These calculated values have been blurred a little, so none is exact.

For the energy barrier for three-dimensional migration of Li hopping between interstitial positions in CdTe (cadmium telluride) (1+ charge state), approximate r2SCAN yields 0.44 eV.
For Cu_i at the AlAs/GaAs(001) heterointerface (at a coverage of 0.78 × 10¹⁴ atoms cm⁻²), approximate r2SCAN gives the dopant energy at the interface relative to that in bulk AlAs as -0.03 eV.
According to approximate r2SCAN, the intergranular segregation free energy for H dissolved in Co at 550 K equals about -0.1 eV.
At the approximate HSE06 level, the E_bind (positive = bound) for neutral defects for the H interstitial neighboring the H interstitial in MgO (magnesium oxide) is about 4.2 eV.
Approximate HSE06 | Tl in place of Ge or Si at the interface of Si0.5Ge0.5 on Ge(001) (1.55×10¹⁴ per cm²) (remark: the alloy is an ordered stand-in) | ΔE vs. main interface site (Ge site, Ge interior) | -0.03 eV
Using approximate r2SCAN, we find that the energy barrier for three-dimensional migration for Si hopping between interstitial positions in GaP (gallium phosphide) (2+ charge state) is about 1.03 eV.
The segregation energy ΔE_seg vs. bulk obtained with approximate r2SCAN (VASP, relaxed) for Se substituting for Si on the film side of the a-Ti₀.₅₀(Si,Ge)0.50/Si₀.₅Ge₀.₅ contact (site 2, coordinated to 4 Ti, 2 Ge and 1 Si, sample 21) is -3.02 eV.
In the approximate r2SCAN description of diffusion of Ti-site Ge via Ti vacancies in rock-salt titanium carbide (Fm3̄m) (remark: The search reached its limit of time before it had tried every likely hop, so a lower path is likelier than usual; The C atoms round a vacancy of Ti can bond to each other in many ways, of which a search meets only some), the maximum E_saddle among steps that move the dopant is 2.3 eV.
Approximate r2SCAN puts the dopant energy at the interface relative to that in bulk InP for Zn in place of Ga or In at the interface of In0.5Ga0.5As on InP(001) (0.72×10¹⁴ per cm²) at about -0.18 eV.
For W migration by the vacancy mechanism in Al (Fm-3m, fcc, on Al's site, paired with a vacancy of Al), the diffusion activation energy Q expected from approximate r2SCAN is 3.24 eV.
At the approximate r2SCAN+rVV10 with HSE06 band edges level, the valence band offset of the bottom layer with respect to the top layer for CaI₂/Bi₂Se₃ bilayer (remark: this method failed a lab check: barrier for holes) is 0.39 eV.
For ZrNi3 on AlGaAs2(001) (remark: this method failed its lab check), the approximate r2SCAN with HSE06 band edges Φ_Bp is about 0.84 eV.
Approximate r2SCAN+rVV10 with HSE06 band edges | SnSe2 on MoSi2N4 | conduction band offset of the top layer with respect to the bottom layer | about -1.27 eV
